Estimates for ideal, clean interfaces

Calculations on TaO2(100) grown on cubic HfO2(110) with ML-predicted r²SCAN+rVV10 (remark: this method failed a lab check: work of separation) yield a work of separation of 1.89 J m⁻².
With ML-predicted r²SCAN+rVV10, we obtain for Tm(0001) grown on Pd2B(010) a work of separation of 3.86 J m⁻².
With ML-predicted r²SCAN+rVV10, we obtain for HoRh(110) grown on Ru2B3(10-12) a work of separation of 3.92 J m⁻².
With ML-predicted r²SCAN+rVV10, we obtain for HfTe3(001) grown on cubic CdSe(100) (remark: this method failed a lab check: work of separation) a work of separation of 0.32 J m⁻².
Calculations on Ti3Al(0001) grown on V(110) with ML-predicted r²SCAN+rVV10 yield a work of separation of 4.75 J m⁻².
With ML-predicted r²SCAN+rVV10, we obtain for ZnAl2Se4(100) grown on Ba2ZrS4(001) a work of separation of 0.23 J m⁻².
Calculations on CeO2(111) grown on PbTe(100) with ML-predicted r²SCAN+rVV10 yield a work of separation of 0.56 J m⁻².
With ML-predicted r²SCAN+rVV10, we obtain for Sn(100) bonded to aluminium diboride-type ScB2(10−11) (remark: this method has passed no lab check, and failed one on pairs that react) a work of separation of 1.9 J m⁻².
Calculations on PbZrO3(100) grown on NaYS2(10-14) with ML-predicted r²SCAN+rVV10 yield a work of separation of 0.76 J m⁻².
Calculations on Ni(111) grown on WC(11-20) with ML-predicted r²SCAN+rVV10 yield a work of separation of 4.31 J m⁻².
Calculations on SnO2(100) grown on RuAl2(111) with ML-predicted r²SCAN+rVV10 yield a work of separation of 2.1 J m⁻².
With ML-predicted r²SCAN+rVV10, we obtain for ZrN(100) grown on TaC(100) a work of separation of 3.49 J m⁻².
With ML-predicted r²SCAN+rVV10, we obtain for Pm-3m LiTl(111) on Pm-3m Sc3InN(111) a work of separation of 1.78 J m⁻².
With ML-predicted r²SCAN+rVV10, we obtain for Fe(110) grown on V2AlC(0001) a work of separation of 5.49 J m⁻².
Calculations on TiN(100) grown on TaC(100) with ML-predicted r²SCAN+rVV10 yield a work of separation of 1.3 J m⁻².
With ML-predicted r²SCAN+rVV10, we obtain for ScAlN2(100) [wurtzite (11-20)] grown on Si2N2O(010) a work of separation of 1.91 J m⁻².